Rough figures, taken from calculations and perturbed at random

A complex of Zr at a site normally held by Si and a single B atom replacing Si at nearest-neighbour separation in low quartz (SiO2) was studied in approximate HSE06, where its transition level above valence band (0/-1) equals 1.71 eV.

Substitutional B on the Si sublattice paired with a Pt atom occupying a Si site in silicon was studied in approximate HSE06, where its 0/-1 charge-state transition energy above the VBM equals 1.08 eV.

Within approximate HSE06, B at a Ge site in quartz-type GeO2 (remark: the host may rearrange around B_Ge(+1)) is found to have a ε(+1/0) − E_V of 0.2 eV.

Within approximate HSE06, Y on the Hf sublattice in the first coordination shell of the Sr-on-Hf substitution in polar orthorhombic HfO2 (remark: the host may rearrange around Sr_Hf–Y_Hf(+2); the host may rearrange around Sr_Hf–Y_Hf(+1)) is found to have a +2/+1 thermodynamic level (from VBM) of 0.76 eV.

C on O's site next to Si on Al's site in corundum (Al2O3) was studied in approximate HSE06, where its ε(+1/0) referenced to the valence band edge equals 3.61 eV.

Si on Zr's site next to Ta on Zr's site in monoclinic ZrO2 was studied in approximate HSE06 (remark: some electrons of Si_Zr–Ta_Zr(-2) may be the host's own), where its -1/-2 ionization level above the VBM equals 4.38 eV.

Within approximate HSE06, a Ge_Ga substitution paired with oxygen in place of one nitrogen atom in wurtzite GaN is found to have a E(+2/0) − E_VBM of 1.91 eV.

One C atom in place of a host O atom and a single C atom replacing O side by side in Hf0.5Zr0.5O2 in hafnia's polar orthorhombic form, with Hf and Zr in alternate (001) planes was studied in approximate HSE06 (remark: a level of C_O–C_O may be missing), where its transition level above valence band (0/-2) equals 3.92 eV.

Zr substituting for Si in β-Si3N4 was studied in approximate HSE06, where its 0/-1 level relative to the VBM equals 4.91 eV.

F on O's site next to a vacancy of O in bixbyite Y2O3 was studied in approximate HSE06, where its +1/0 charge-state transition energy above the VBM equals 4.96 eV.

Within approximate HSE06, Y at a site normally held by Al adjacent to the Hf-on-Al substitution in wurtzite AlN is found to have an energy of the 0/-1 transition above the valence band top of 5.34 eV.

Substitutional gallium on the silicon sublattice in 4H-SiC was studied in approximate HSE06, where its transition level above valence band (0/-1) equals 0.47 eV.